Output of a DFT surrogate for possibly hypothetical materials (not calculations).

Crystal	Symmetry	Theory	Maximum theoretical PV efficiency for a 0.5-micrometer-thick absorber (direct absorption only) [%]
C10H24Br3NaN	P-1	ML-r²SCAN+rVV10 shifted to the HSE06 gap	0.1
CaCdO$_2$	Pnma, no. 62	ML-r²SCAN shifted to the HSE06 gap	4.1
SrMgAsF	P4/nmm, no. 129	ML-r²SCAN shifted to the HSE06 gap	6.4
Cu2NiZrO5	C2/m	ML-r²SCAN+U shifted to the HSE06 gap	2.7